{"compound": "ZnSc₂Si₃", "space_group": "P6₃/mmc, No. 194", "method": "ML-DFT-r2SCAN", "ωp [eV]": 2.80}